Al₄Au₄Co₃GaHo₂ (space group P4/mbm, no. 127) by ML-r²SCAN -> resistivity ρ at 300 K 38.8 micro-ohm cm
Ta₃Ir/a-ZrO₂ interface by ML-r²SCAN (remark: a learned potential made the glass) -> rigid work of separation 3.69 J m-2
Fe₉O₁₀ (11̄0) surface (space group P1̄, no. 2), from the bulk band edges by ML-r2SCAN+U -> ionisation energy 4.38 eV
Si₀.₃₄₃₇₅Ge₀.₆₅₆₂₅/Al₀.₃₇₅Ga₀.₆₂₅As heterostructure on Si(001) by ML-HSE06 + spin-orbit coupling (remark: this method failed a lab check) -> valence band step from Al₀.₃₇₅Ga₀.₆₂₅As to Si₀.₃₄₃₇₅Ge₀.₆₅₆₂₅ 0.44 eV
BiCs₂InSe₄ (space group Fddd, no. 70) by ML-r2SCAN and r2SCAN+rVV10 -> ε∞ 5.36
Co₃NiO₆ (space group R3, no. 146) by ML-r2SCAN+U -> mh* 4.2 m₀
KYMn2Br8 (space group P-1) by ML-r2SCAN+rVV10 -> mh* 5.6 m₀
CaZrO3 (space group R-3) by ML-r²SCAN -> mh* 4.5 m₀
amorphous tin tellurium oxide (Te/(Sn+Te) = 0.41) by ML-r²SCAN (remark: a learned potential made the glass) -> total dielectric constant (electronic + ionic) 15.8
Bi₃Pb/a-ZrO₂ interface by ML-r²SCAN (remark: a learned potential made the glass; this method failed a lab check) -> effective work function 4.27 eV
AsLi₃Mg₄S₈ (space group P4̄, no. 81) by ML-HSE06 -> predicted band-gap energy 2.24 eV
GaAs₀.₄₃₇₅Sb₀.₅₆₂₅/In₀.₅Ga₀.₅As heterostructure on InAs(001) by ML-HSE06 + spin-orbit coupling (remark: this method failed a lab check) -> conduction band step from GaAs₀.₄₃₇₅Sb₀.₅₆₂₅ to In₀.₅Ga₀.₅As -0.38 eV
Sc6B2Tl (space group Immm), (100) surface by ML-r²SCAN -> vacuum work function 2.99 eV
AgGaMg₂S₄ (102) surface (space group I4̄2m, no. 121) by ML-r2SCAN+rVV10 -> ionisation energy 5.96 eV
VRh3 on BeTe(110) by ML-r2SCAN with HSE06 band edges (remark: this method failed a lab check) -> Schottky barrier height for electrons 1.83 eV
P14H18N4O4 (space group P21/c) by ML-HSE06 -> predicted band-gap energy 3.84 eV